{"compound": "B-type Gd₂Si₂O₇", "system": "Nb on the Si site", "method": "ML-DD-RSH-CAM", "remark": "further charges may be stable", "(-/0) defect level above the top of the valence band [eV]": 6.34}
{"compound": "orthorhombic Ca₂CdSbP", "space_group": "Cmc2₁", "system": "C on the P site", "method": "ML-r2SCAN+rVV10 with HSE06 band edges", "remark": "further charges may be stable", "(-/0) defect level above the top of the valence band [eV]": 0.10}
{"compound": "monoclinic CaAl₂O₄", "space_group": "P2₁/c", "system": "N on the O site", "method": "ML-r2SCAN with HSE06 band edges", "remark": "further charges may be stable", "(-/0) defect level above the top of the valence band [eV]": 3.12}
{"compound": "orthorhombic Mg₃MoN₄", "space_group": "Pmn2₁", "system": "H at an interstitial site", "method": "ML-DD-RSH-CAM", "remark": "further charges may be stable", "(-/0) defect level above the top of the valence band [eV]": 3.93}
{"compound": "Zn2Si2SbAs3", "space_group": "C2", "system": "C on As's site", "method": "ML-r2SCAN with HSE06 band edges", "remark": "further charges may be stable", "(-/0) defect level above the top of the valence band [eV]": 0.03}
{"compound": "Mg3Al2As4", "space_group": "C2/c", "system": "As vacancy", "method": "ML-HSE06 hybrid DFT", "remark": "further charges may be stable", "(-/0) defect level above the top of the valence band [eV]": 1.18}
{"compound": "Zn2Al3CrO8", "space_group": "R-3m", "system": "P on Cr's site", "method": "ML-r2SCAN+rVV10 with HSE06 band edges", "remark": "further charges may be stable", "(-/0) defect level above the top of the valence band [eV]": 5.16}
{"compound": "tetragonal CaZnSe₂", "space_group": "P4̄m2", "system": "Se on the Zn site", "method": "ML-r2SCAN+rVV10 with HSE06 band edges", "remark": "further charges may be stable", "(-/0) defect level above the top of the valence band [eV]": 1.68}
{"compound": "tetragonal CuMg₂InS₄", "space_group": "I4̄2m", "system": "Sn on the In site", "method": "ML-r2SCAN with HSE06 band edges", "remark": "further charges may be stable", "(-/0) defect level above the top of the valence band [eV]": 1.98}
{"compound": "ZrO2", "space_group": "Pca21", "system": "Ti on Zr's site", "method": "ML-r2SCAN with HSE06 band edges", "remark": "further charges may be stable", "(-/0) defect level above the top of the valence band [eV]": 3.88}
{"compound": "monoclinic Sc₂Te₂Se", "space_group": "C2/m", "system": "Sc-site vacancy", "method": "ML-HSE06 hybrid DFT", "remark": "further charges may be stable", "(-/0) defect level above the top of the valence band [eV]": 0.00}
{"compound": "orthorhombic K₂AgAs", "space_group": "Cmmm", "system": "Ge on the As site", "method": "ML-r2SCAN with HSE06 band edges", "remark": "further charges may be stable", "(-/0) defect level above the top of the valence band [eV]": 1.10}
{"compound": "Zn2TeS", "space_group": "Cm", "system": "N on Te's site", "method": "ML-HSE06 hybrid DFT", "remark": "further charges may be stable", "(-/0) defect level above the top of the valence band [eV]": 0.03}
{"compound": "rhombohedral Ba₂Al₂Te₅", "space_group": "R3̄m", "system": "Al on the Te site", "method": "ML-r2SCAN with HSE06 band edges", "remark": "further charges may be stable", "(-/0) defect level above the top of the valence band [eV]": 1.24}
{"compound": "tetragonal CsDyS₄", "space_group": "P4/nbm", "system": "Cl on the S site", "method": "ML-HSE06 hybrid DFT", "remark": "further charges may be stable; 4f levels left out", "(-/0) defect level above the top of the valence band [eV]": 0.55}
{"compound": "tetragonal MgAu₂O₄", "space_group": "I4₁/a", "system": "Au on the Mg site", "method": "ML-HSE06 hybrid DFT", "remark": "further charges may be stable", "(-/0) defect level above the top of the valence band [eV]": 2.33}
{"compound": "tetragonal Ga₂SiO", "space_group": "I4̄2d", "system": "Si-site vacancy", "method": "ML-r2SCAN with HSE06 band edges", "remark": "further charges may be stable", "(-/0) defect level above the top of the valence band [eV]": 0.45}
{"compound": "tetragonal Cu₂ZnSnS₄", "space_group": "I4̄", "system": "Ga on the Sn site", "method": "ML-HSE06 hybrid DFT", "remark": "further charges may be stable", "(-/0) defect level above the top of the valence band [eV]": 0.05}
{"compound": "Mg3Mn10Cd2Se15", "space_group": "P3", "system": "Se vacancy", "method": "ML-DD-RSH-CAM", "remark": "further charges may be stable", "(-/0) defect level above the top of the valence band [eV]": 3.06}
{"compound": "rhombohedral O₄C", "space_group": "R3̄m", "system": "C-site vacancy", "method": "ML-HSE06 hybrid DFT", "remark": "further charges may be stable", "(-/0) defect level above the top of the valence band [eV]": 2.74}
{"compound": "trigonal Pb₂(BO₃)Br", "space_group": "P321", "system": "Ga on the B site", "method": "ML-DD-RSH-CAM", "remark": "further charges may be stable", "(-/0) defect level above the top of the valence band [eV]": 4.05}
{"compound": "monoclinic YScO₂(O₂)", "space_group": "P2/c", "system": "Sc-site vacancy", "method": "ML-HSE06 hybrid DFT", "remark": "further charges may be stable", "(-/0) defect level above the top of the valence band [eV]": 1.42}
{"compound": "monoclinic BaSnSbAs", "space_group": "Cc", "system": "Sb-site vacancy", "method": "ML-DD-RSH-CAM", "remark": "further charges may be stable", "(-/0) defect level above the top of the valence band [eV]": 0.30}
{"compound": "monoclinic LaSbO₄", "space_group": "P2₁/c", "system": "Eu on the La site", "method": "ML-r2SCAN with HSE06 band edges", "remark": "further charges may be stable", "(-/0) defect level above the top of the valence band [eV]": 3.76}